Surrogate-model predictions

| compound | symmetry | system | method | result |
|---|---|---|---|---|
| sinoite (Si2N2O) | - | complex of F on the O site and Mg on the Si site | ML-predicted HSE06 | binding energy (positive if they attract) (between neutral defects) 5.51 eV |
| alpha-quartz SiO2 | No. 154 | complex of Sn on the Si site and Te on the O site | estimated HSE06 | binding energy (positive if they attract) (Sn_Si(0) + Te_O(+2) + 2 h⁺ → Sn_Si–Te_O(+4)) 2.17 eV |
| zinc-blende InP | F-43m | Hf on In's site next to Li on In's site | ML-predicted HSE06 | binding energy (positive if they attract) (Hf_In(+1) + Li_In(-2) → Hf_In–Li_In(-1)) 0.65 eV |
| sapphire (Al2O3) | - | complex of La on the Al site and Ta on the Al site | ML-estimated HSE06 | binding energy (positive if they attract) (between neutral defects) 0.47 eV |
| zinc-blende GaP | No. 216 | complex of La on the Ga site and Zn on the Ga site | estimated HSE06 | binding energy (positive if they attract) (La_Ga(0) + Zn_Ga(-1) → La_Ga–Zn_Ga(-1)) 0.06 eV |
| zinc-blende SiGe | F-43m | N on Ge's site next to interstitial Be, an ordered alloy | estimated HSE06 | binding energy (positive if they attract) (Fermi level at mid-gap) 1.58 eV |
| diamond cubic Si | - | complex of a substitutional Au dopant and a substitutional Sn dopant | ML-estimated HSE06 | binding energy (positive if they attract) (Au_Si(+1) + Sn_Si(0) → Au_Si–Sn_Si(+1)) 0.29 eV |
| anatase (TiO2) | - | complex of Ba on the Ti site and Br on the O site | surrogate HSE06 | binding energy (positive if they attract) (Ba_Ti(-2) + Br_O(+1) → Ba_Ti–Br_O(-1)) 0.42 eV |
| zinc-blende ZnSe | No. 216 | complex of Mg on the Zn site and a Se monovacancy | estimated HSE06 | binding energy (positive if they attract) (Mg_Zn(0) + v_Se(+2) → Mg_Zn–v_Se(+2)) 0.09 eV |
| β-Ga2O3 | C2/m | Hf on Ga's site next to interstitial Cu | ML-estimated HSE06 | binding energy (positive if they attract) (Hf_Ga(+1) + Cu_i(+2) → Hf_Ga–Cu_i(+3)) -0.78 eV |
| hexagonal BN | - | complex of a B-on-N antisite defect and a Li interstitial defect | ML-predicted HSE06 | binding energy (positive if they attract) (B_N(-2) + Li_i(+1) → B_N–Li_i(-1)) 3.41 eV |
| tungstenite (WS2) | No. 194 | complex of Nb on the W site and Ta on the W site | surrogate HSE06 | binding energy (positive if they attract) (Nb_W(-1) + Ta_W(-1) → Nb_W–Ta_W(-2)) -0.67 eV |
| wurtzite ZnO | - | complex of a C interstitial defect and a Cr interstitial defect | surrogate HSE06 | binding energy (positive if they attract) (C_i(+1) + Cr_i(+1) → C_i–Cr_i(+2)) 0.69 eV |
| 2H-MoS2 | P63/mmc | Ge on Mo's site next to O on S's site | ML-HSE06 | binding energy (positive if they attract) (Ge_Mo(-2) + O_S(0) → Ge_Mo–O_S(-2)) 0.19 eV |
| beta-Si3N4 | - | complex of Mg on the Si site and a Fe interstitial defect | estimated HSE06 | binding energy (positive if they attract) (Mg_Si(-2) + Fe_i(0) → Mg_Si–Fe_i(-2)) 0.45 eV |
| polar orthorhombic HfO2 | No. 29 | complex of In on the Hf site and Ni on the Hf site | ML-predicted HSE06 | binding energy (positive if they attract) (In_Hf(-1) + Ni_Hf(+1) → In_Hf–Ni_Hf(0)) 0.48 eV |
| zinc-blende SiC | - | complex of Be on the Si site and Pt on the Si site | ML-HSE06 | binding energy (positive if they attract) (Be_Si(0) + Pt_Si(+1) → Be_Si–Pt_Si(+1)) 0.89 eV |
| cuprite Cu2O | - | complex of Fe on the Cu site and Zn on the Cu site | ML-estimated HSE06 | binding energy (positive if they attract) (between neutral defects) 0.38 eV |
| hafnon (HfSiO4) | - | complex of Ga on the Hf site and Re on the Si site | surrogate HSE06 | binding energy (positive if they attract) (between neutral defects) 4.44 eV |
| cubic GaSb | - | complex of Lu on the Ga site and Mn on the Ga site | ML-estimated HSE06 | binding energy (positive if they attract) (Fermi level at mid-gap) 0.06 eV |
| ordered Hf0.5Zr0.5O2 | No. 7 | complex of W on the Hf site and a Na interstitial defect, an ordered alloy | estimated HSE06 | binding energy (positive if they attract) (W_Hf(-3) + Na_i(+1) → W_Hf–Na_i(-2)) 1.02 eV |
| zinc-blende GaAs | F-43m | Hf on Ga's site next to Ta on Ga's site | ML-predicted HSE06 | binding energy (positive if they attract) (Hf_Ga(+1) + Ta_Ga(+1) → Hf_Ga–Ta_Ga(+2)) -0.18 eV |
| zircon (ZrSiO4) | - | complex of Lu on the Zr site and a Na interstitial defect | estimated HSE06 | binding energy (positive if they attract) (Fermi level at the valence band's top) 0.14 eV |
| wurtzite GaN | No. 186 | complex of Ge on the Ga site and a Cu interstitial defect | ML-estimated HSE06 | binding energy (positive if they attract) (Ge_Ga(+1) + Cu_i(-1) → Ge_Ga–Cu_i(0)) 0.78 eV |
| wurtzite AlN | - | complex of Y on the Al site and a Cr interstitial defect | ML-estimated HSE06 | binding energy (positive if they attract) (Y_Al(0) + Cr_i(0) → Y_Al–Cr_i(0)) 0.49 eV |
| A-type La2O3 | - | complex of Sn on the La site and a Li interstitial defect | estimated HSE06 | binding energy (positive if they attract) (Sn_La(-3) + Li_i(+1) → Sn_La–Li_i(-2)) 0.93 eV |
| ZnTe | F-43m | Li on Zn's site next to interstitial Li | ML-estimated HSE06 | binding energy (positive if they attract) (Li_Zn(-1) + Li_i(+1) → Li_Zn–Li_i(0)) 0.54 eV |
| bixbyite In2O3 | No. 206 | complex of S on the O site and Sn on the In site | surrogate HSE06 | binding energy (positive if they attract) (S_O(+4) + Sn_In(+1) → S_O–Sn_In(+5)) -1.43 eV |
| cubic BAs | No. 216 | complex of Be on the B site and Lu on the B site | ML-estimated HSE06 | binding energy (positive if they attract) (between neutral defects) 0.32 eV |
| sphalerite-type CdTe | - | complex of Cl on the Te site and Mn on the Cd site | surrogate HSE06 | binding energy (positive if they attract) (Cl_Te(+1) + Mn_Cd(0) → Cl_Te–Mn_Cd(+1)) 0.27 eV |
| cubic Y2O3 | No. 206 | complex of a C interstitial defect and a N interstitial defect | ML-HSE06 | binding energy (positive if they attract) (C_i(+4) + N_i(+1) → C_i–N_i(+5)) -0.69 eV |